{"compound": "Hf(0001) on MoO3(100) (molybdite structure)", "method": "ML-r²SCAN+rVV10 with HSE06 band edges", "n-type Schottky barrier [eV]": 0.4}
{"compound": "Ni(001) on top of LaOBr(001) (matlockite type)", "method": "ML-r²SCAN+rVV10 with HSE06 band edges", "n-type Schottky barrier [eV]": 1.4}
{"compound": "Pt3Sn(111) on Li2SiO3(100) (lithium metasilicate structure)", "method": "ML-r²SCAN+rVV10 with HSE06 band edges", "n-type Schottky barrier [eV]": 3.9}
{"compound": "Rh(001) on top of ZnTiO₃(0001) (ilmenite type)", "method": "ML-r²SCAN+rVV10 with HSE06 band edges", "n-type Schottky barrier [eV]": 2.1}
{"compound": "Zn(0001) on top of Al-terminated LiAlO₂(101) (γ-LiAlO2 type)", "method": "ML-r²SCAN+rVV10 with HSE06 band edges", "n-type Schottky barrier [eV]": 2.7}
{"compound": "Ti(0001) on top of La₂SiO₅(1̄01) (X1 oxyorthosilicate type)", "method": "ML-r²SCAN+rVV10 with HSE06 band edges", "n-type Schottky barrier [eV]": 1.7}
{"compound": "Ir(001) on TeO2(101) (paratellurite structure)", "method": "ML-r²SCAN+rVV10 with HSE06 band edges", "n-type Schottky barrier [eV]": 2.1}
{"compound": "Sn(100) on top of LaAlO₃(101̄4) (rhombohedral perovskite type)", "method": "ML-r²SCAN+rVV10 with HSE06 band edges", "n-type Schottky barrier [eV]": 1.4}
{"compound": "V(110) on top of ZnF₂(110) (rutile type)", "method": "ML-r²SCAN+rVV10 with HSE06 band edges", "n-type Schottky barrier [eV]": 1.3}
{"compound": "Re(0001) on PbF2(111) (fluorite structure)", "method": "ML-r²SCAN+rVV10 with HSE06 band edges", "n-type Schottky barrier [eV]": 2.3}
{"compound": "Al(001) on SiO2(001) (α-cristobalite structure)", "method": "ML-r²SCAN+rVV10 with HSE06 band edges", "n-type Schottky barrier [eV]": 2.8}
{"compound": "CoAl(110) on LiTaO3(10−10) (lithium niobate structure)", "method": "ML-r²SCAN+rVV10 with HSE06 band edges", "n-type Schottky barrier [eV]": 1.2}
{"compound": "Ba(110) on top of SrSnO₃(001) (orthorhombic perovskite type)", "method": "ML-r²SCAN+rVV10 with HSE06 band edges", "n-type Schottky barrier [eV]": -0.3}
{"compound": "Pt(001) on top of PbF₂(110) (fluorite type)", "method": "ML-r²SCAN+rVV10 with HSE06 band edges", "n-type Schottky barrier [eV]": 3.2}
{"compound": "Cu(001) on Sr-ended SrHfO3(101) (orthorhombic perovskite structure)", "method": "ML-r²SCAN+rVV10 with HSE06 band edges", "n-type Schottky barrier [eV]": 2.4}
{"compound": "Bi(0001) on Al-ended LiAlO2(101) (γ-LiAlO2 structure)", "method": "ML-r²SCAN+rVV10 with HSE06 band edges", "n-type Schottky barrier [eV]": 3.0}
{"compound": "NiAl(110) on top of WO₃(010) (monoclinic tungsten trioxide type)", "method": "ML-r²SCAN+rVV10 with HSE06 band edges", "n-type Schottky barrier [eV]": -0.1}
{"compound": "V(110) on top of InTaO₄(1̄11) (wolframite type)", "method": "ML-r²SCAN+rVV10 with HSE06 band edges", "n-type Schottky barrier [eV]": 1.3}
{"compound": "Cd(0001) on top of Al₂O₃(0001) (corundum structure)", "method": "ML-r²SCAN+rVV10 with HSE06 band edges", "n-type Schottky barrier [eV]": 4.9}
{"compound": "In(101) on GeO2(101) (rutile structure)", "method": "ML-r²SCAN+rVV10 with HSE06 band edges", "n-type Schottky barrier [eV]": 0.5}
{"compound": "Ir(001) on top of PbWO₄(001) (scheelite type)", "method": "ML-r²SCAN+rVV10 with HSE06 band edges", "n-type Schottky barrier [eV]": 2.1}
{"compound": "Pd(111) on top of BaO-terminated BaZrO₃(001) (cubic perovskite type)", "method": "ML-r²SCAN+rVV10 with HSE06 band edges", "n-type Schottky barrier [eV]": 2.5}
{"compound": "W(110) on top of KMgF₃(110) (cubic perovskite type)", "method": "ML-r²SCAN+rVV10 with HSE06 band edges", "n-type Schottky barrier [eV]": 3.2}
{"compound": "Pb(111) on top of NaTaO₃(120) (orthorhombic perovskite type)", "method": "ML-r²SCAN+rVV10 with HSE06 band edges", "n-type Schottky barrier [eV]": -0.1}